Surrogate-model predictions

Al2O3, mobile interstitial Te with charge -2, θ-phase by ML-estimated r2SCAN -> migration barrier 1.32 eV
GeO2, interstitial In in the +1 charge state, rutile by ML-estimated r2SCAN -> rate-limiting migration barrier 0.96 eV
Ag in Fm-3m, zinc migration by the vacancy mechanism, fcc, on Ag's site, paired with a vacancy of Ag by ML-r2SCAN -> long-range migration barrier 0.59 eV
BeO, interstitially diffusing Ti carrying total charge +2, wurtzite by ML-estimated r2SCAN -> migration barrier 1.54 eV
C in Fd-3m, -2 state of substitutional Zr on the C sublattice diffusing with a C vacancy, diamond-cubic by ML-estimated r2SCAN -> diffusion barrier 8.06 eV
GaAs, C on the As site paired with a As vacancy in the +2 charge state, zinc-blende by ML-estimated r2SCAN -> migration barrier 2.35 eV
rutile SnO2, interstitial Mo atoms, q = +2 by ML-HSE06 -> migration barrier 1.39 eV
HfO2, interstitial In atom in the +1 charge state, monoclinic by estimated r2SCAN -> diffusion barrier 2.22 eV
germanium, Ni_Ge with a neighbouring V_Ge [0] by surrogate r2SCAN -> kinetic barrier to long-range diffusion 1.09 eV
TiO2 in I41/amd, interstitially diffusing Lu in the +3 charge state, anatase by ML-predicted r2SCAN -> energy barrier for diffusion (excluding formation) 1.45 eV
BAs, +1 state of Ni on interstitial sites, zinc-blende by ML-estimated r2SCAN -> kinetic barrier to long-range diffusion 1.23 eV
ZnSe in F-43m, Ti hopping via vacancies, zinc-blende, on Zn's site, paired with a vacancy of Zn, charge 0 by ML-estimated r2SCAN -> hopping barrier for long-range diffusion 1.55 eV
ZrO2, interstitial C [+4], tetragonal by ML-predicted HSE06 -> migration enthalpy 1.4 eV
ZnTe in F-43m, P_int in charge state +1, zinc-blende by surrogate r2SCAN -> diffusion barrier 0.44 eV
GaSb, vanadium diffusing interstitially, singly positive by surrogate HSE06 -> migration barrier 0.86 eV
orthorhombic Si2N2O, -2 state of Ar interstitial by ML-r2SCAN -> activation energy for migration 1.17 eV